Estimates for ideal, clean interfaces

Calculations on α-Al(110)/tetragonal Mo5Ge3(110) with ML-estimated r²SCAN+rVV10 yield an ideal work of separation of 3.07 J m-2.